# Output of a DFT surrogate for known or invented materials (not calculations)

Formula & Space group & System & Theory & Result \\
\hline
BaSb2B2O7 & R32, #155 & - & ML-r²SCAN+rVV10 shifted to the HSE06 gap & photovoltaic efficiency limit of a 0.5 μm film from direct optical transitions 0 % \\
Co2Cr9Al4La3 & P6/mmm, #191 & - & ML-r2SCAN meta-GGA & unscreened Drude plasma energy 2.1 eV \\
RbAlCu2Si4Pd6S16 & I-4, #82 & 300 K & ML-r2SCAN meta-GGA & thermal diffusivity due to phonons 0.5 mm²/s \\
TaMnSr2O6 & I4/mmm, #139 & - & ML-r²SCAN+U & magnetic moment 0.00 μ_B/atom \\
Fe4ZnMg3Li8O16 & P-1, #2 & - & ML-r²SCAN+U shifted to the HSE06 gap & n (E ∥ c, λ = 589 nm) 2.4 \\
Pt2SnFe5Mg6 & P2/c, #13 & - & ML-r2SCAN meta-GGA & CIELAB lightness 80 \\
NpCu2Ra2Se5 & C2/m, #12 & - & ML-r²SCAN+rVV10 & magnetic moment 0.00 μ_B/atom \\
UBa2KSe5 & Immm, #71 & - & ML-r²SCAN+rVV10 & cohesive energy per atom 4.6 eV/atom \\
Ga9Sb4Pt6Rh3 & P63/m & - & ML-r2SCAN meta-GGA & minimum plasma energy ħω_p 2.4 eV \\
NpH3CAsO5 & P-1, #2 & - & ML-r²SCAN+rVV10 shifted to the HSE06 gap & Δn(λ → ∞) 0.11 \\
film of ZrN(100) [Fm-3m] on ZnIn2Se4(100) [I-4] & - & - & ML-r²SCAN+rVV10 & shortest nearest-neighbour distance across the interface 2.8 Å \\
LiFeO4 & I41md & at 300 K & ML-r²SCAN+U & tunnelling contribution as a percentage of thermal conductivity 11 \\
RhZrLa & P4/nmm, #129 & - & ML-r2SCAN meta-GGA & root-mean-square Fermi velocity 4.4 ×10⁵ m/s \\
TlRb3O3 & P2_1/c, #14 & - & ML-r2SCAN meta-GGA & shear wave velocity 1.5 km/s \\
SnHfIr4 & F-43m & - & ML-r2SCAN meta-GGA & mean sound velocity v_m 2.8 km/s \\
V3B(PS4)6 & P-4 & - & ML-r2SCAN meta-GGA & separation between the lowest conduction band and the next one of the same spin 0.0 eV \\
BaRu4O8 & I4/m & - & ML-r2SCAN meta-GGA & ε_2^inter(1.25 eV) 9 \\
In(SeO3)I & Pbca & - & ML-r²SCAN+rVV10 & first-moment Debye temperature 557 K \\
Ga3PdV4 & P-4m2, #115 & - & ML-r2SCAN meta-GGA & figure of merit ρ_0λ 20 ×10⁻¹⁶ Ω m² \\
AgPrTeSe & P2_1, #4 & - & ML-r²SCAN+rVV10 & largest gap in the phonon spectrum 2 cm-1 \\
Nb4Ba5O15 & P4_2, #77 & - & ML-r2SCAN meta-GGA & mean sound velocity v_m 3.4 km/s \\
GdWO3 & P21/c & - & ML-r²SCAN+U & bandgap pressure coefficient α_P 3 meV/GPa \\
ICo2In9 & P6/mmm, #191 & - & ML-r2SCAN meta-GGA & elastic tensor component C33 95 GPa \\
SnPb2GeTe4 & Cm, #8 & - & ML-r²SCAN+rVV10 & estimated min. direct gap 0.5 eV \\